Approximate values from a learned model for materials that may not exist (not simulated directly):

Formula, Method, Remark, Ideal work of separation [J/m^2]
tetragonal NiF2(101) with a TiO2(100) (P42/mnm) overlayer, ML-r2SCAN+rVV10, this method failed a lab check, 1.99
t-HfO2(001) with a trigonal TiTe2(0001) overlayer, ML-r2SCAN+rVV10, this method failed a lab check, 0.32
orthorhombic BaAu2P4(011) with a hexagonal Ru(10-10) overlayer, ML-r2SCAN+rVV10, this method failed a lab check, 3.33
cubic ScSb(100) with a tetragonal MoO2(100) overlayer, ML-r2SCAN+rVV10, this method failed a lab check, 1.12
orthorhombic Mo2C(010) with an antifluorite Ir2P(100) overlayer, ML-r2SCAN+rVV10, this method failed a lab check, 5.64
orthorhombic TiSi(110) with a face-centered cubic Pd(110) overlayer, ML-r2SCAN+rVV10, this method failed a lab check, 4.55
B3 AlSb(100) with an orthorhombic CaCl2(110) overlayer, ML-r2SCAN+rVV10, this method failed a lab check, 0.51
hexagonal GaN(10-10) with a tetragonal Pt2Si(101) overlayer, ML-r2SCAN+rVV10, this method failed a lab check, 1.90
"orthorhombic FeAl6(111) with a tetragonal AlInP2(112) [zincblende (110)] overlayer, lattice match 4", ML-r2SCAN+rVV10, this method failed a lab check, 1.47
tetragonal Fe2B(211) with a face-centered cubic Pt(111) overlayer, ML-r2SCAN+rVV10, this method failed a lab check, 4.72
"cubic BAs(111)A with a cubic ZrMo2(111) overlayer, lattice match 2", ML-r2SCAN+rVV10, this method failed a lab check, 4.17
tetragonal RuIn3(101) with an orthorhombic SrSn(111) overlayer, ML-r2SCAN+rVV10, this method failed a lab check, 1.51